| compound | theory | remark | n-type barrier height [eV] |
|---|---|---|---|
| P6/mmm BaAg5 (11-21)/Ima2 Ca2Al2O5 (010) interface | ML-r2SCAN+rVV10 with HSE06 band edges | this method failed a lab check | 1.82 |
| Fm-3m TbTe (100)/F-43m InAs (110) interface | ML-r2SCAN+rVV10 with HSE06 band edges | this method failed a lab check; 4f levels left out | -0.45 |